Estimates, from a fitted model

Q: What is the ML-estimated lattice constant c of rhombohedral Sr3In1.31Co0.69O6 (R-3c, No. 167)?
A: 14.25 Å.